All results below come from a machine-learned surrogate that estimates what the named method would give; none is a calculation or measurement. Some random noise has been added.

Entry for a complex of germanium-site sulfur and germanium-site manganese (S_Ge–Mn_Ge) in zincblende Si₀.₅Ge₀.₅ (F4̄3m, ordered alloy structure): ML-estimated DFT-HSE06 pair binding energy (neutral defects, positive = bound) = about 1.64 eV.
For the W(110)/PtCoO2(11-20) (delafossite type) junction incorporating B at 0.19 monolayer coverage (remark: this method has passed no lab check, and failed one on pairs that react), we find the ML-estimated r²SCAN+rVV10 relaxed separation work (lower of the values for leaving the impurity on the film or on the substrate) to be 4.1 J/m^2.
Applied to the Br_{S}–Se_{S} complex in 2H-MoS2 (P63/mmc), ML-estimated DFT-HSE06 gives the association energy (neutral defects, isolated defects minus complex) as 0.0 eV.
Density functional theory with ML-estimated DFT-HSE06 puts the overall binding energy for a cluster of one Bi and one Se substituted next to a vacancy in diamond cubic elemental silicon (Fd-3m) (remark: all defects neutral) at about 4.7 eV.
For a system consisting of substitutional Al in the interfacial region of Cr/Ge(001) (remark: an idealized interface), the ML-estimated DFT-r2SCAN segregation energy (energy change on moving the dopant from inside the semiconductor to its most stable interface site) is -0.4 eV.
The table lists the ML-estimated DFT-HSE06 association energy (positive = bound) for neutral pair from neutral constituents for the N_i-As_F complex in cubic CaF2 as 5.01 eV.
Density functional theory with ML-estimated DFT-HSE06 puts the pair binding energy (neutral defects, positive if bound) for the Zr_i-H_i associate in zinc-blende CdTe at 2.11 eV.
Estimated relaxed separation work (lower of the values for leaving the impurity on the film or on the substrate) for the In(101)-on-RuSi(110) (caesium chloride type) interface carrying 1.1e15 atoms/cm² of O (remark: not checked against measurements) (ML-estimated DFT-r2SCAN): 0.8 J/m^2.
In this work, the work of separation for the Al(111)/HfO2(101) (tetragonal zirconia structure) interface with 6.7 atoms/nm² of O (remark: this method failed a lab check: a work of adhesion's change between two substrates) at the ML-estimated r²SCAN+rVV10 level is 1.61 J/m^2.
The ML-estimated DFT-r2SCAN prediction for the segregation energy (energy change on moving the dopant from inside the semiconductor to its most stable interface site) of Ge occupying one Si site at the interface of Si(001) with an overlayer of Cu3Se2 (remark: an idealized interface) is about 0.0 eV.
For Cu(001)/MgF2(110) (rutile type) with S impurities at 6.3e14 cm⁻² between film and substrate (remark: this method failed a lab check: a work of adhesion's change between two substrates), the work of adhesion (energy per area to part the interface into relaxed surfaces, leaving the impurity where the energy is lower) at the ML-estimated r²SCAN+rVV10 level of theory is 0.4 J/m^2.
This section concerns a monovacancy with one S and three Al substituted in its first shell in diamond cubic Si (Fd-3m) (remark: all defects neutral), whose cumulative binding energy in ML-estimated DFT-HSE06 is 6.60 eV.
The table lists the ML-estimated DFT-HSE06 binding energy of the complex for neutral pair from neutral constituents (positive means attraction) for a Zn_Si-Niᵢ pair in diamond cubic Si as about 1.86 eV.
System: a single Al interstitial at the Ti2Ga3/Si(001) interface (remark: an idealized interface); functional: ML-estimated DFT-r2SCAN; best-site segregation energy: about -2.63 eV.
ML-estimated r²SCAN+rVV10 puts the relaxed adhesion energy (work per area to split the interface, minimized over which surface keeps the impurity) for Ru(0001) on B-ended VB2(0001) (aluminium diboride type) with Zr at a dose of 1.3e15 cm^-2 between them (remark: this method has passed no lab check, and failed one on pairs that react) at about 5.6 J/m^2.
The short answer is that the ML-estimated DFT-HSE06 binding energy (positive if they attract) (between neutral defects) for interstitial Au next to interstitial Pt in rutile GeO2 (P42/mnm) is 1.98 eV.
If ML-estimated DFT-HSE06 is used for Ni at the Ga position complexed with a Fe interstitial defect in gallium monoarsenide, the resulting E_bind for neutral defects (isolated defects minus complex) is 1.46 eV.
